Machine-learning estimates, not calculations

rhombohedral CuRhO₂(011̄2) deposited on trigonal ThCu₂P₂(101̄1) by estimated r²SCAN+rVV10 -> work of separation 1.76 J m⁻²
C49 ZrSi₂(010) deposited on cubic LaAlO₃(110) by estimated r²SCAN+rVV10 (remark: this method failed a lab check: work of separation) -> work of separation 1.89 J m⁻²